HfIr3 on Si(110) / ML-r2SCAN with HSE06 band edges (remark: this method failed a lab check) / electron barrier: 0.55 eV
VB on AlAs(110) / ML-r2SCAN with HSE06 band edges (remark: this method failed a lab check) / electron barrier: 0.75 eV
ZrBi/β-Ga2O3 (100) interface / ML-r2SCAN with HSE06 band edges (remark: this method failed a lab check) / electron barrier: 0.03 eV
PdAs2/GaAs (110) interface / ML-r2SCAN with HSE06 band edges (remark: this method failed a lab check) / electron barrier: 0.80 eV
BePd on GaN(0001) / ML-r2SCAN with HSE06 band edges (remark: this method failed a lab check) / electron barrier: 0.86 eV
NbGa3/ZnO (0001) interface / ML-r2SCAN with HSE06 band edges (remark: this method failed a lab check) / electron barrier: -0.01 eV
MgY/InGaAs2 (110) interface / ML-r2SCAN with HSE06 band edges (remark: this method failed a lab check) / electron barrier: -0.16 eV
YH2/β-Ga2O3 (100) interface / ML-r2SCAN with HSE06 band edges (remark: this method failed a lab check) / electron barrier: 0.06 eV
YGa2/Ge (111) interface / ML-r2SCAN with HSE06 band edges (remark: this method failed a lab check) / electron barrier: 0.38 eV
MoIr/GaP (110) interface / ML-r2SCAN with HSE06 band edges (remark: this method failed a lab check) / electron barrier: 1.13 eV
ZrRh3/c-BN (001) interface / ML-r2SCAN with HSE06 band edges (remark: this method failed a lab check) / electron barrier: 3.64 eV
Ni3B on CdZnTe2(001) / ML-r2SCAN with HSE06 band edges (remark: this method failed a lab check) / electron barrier: 0.80 eV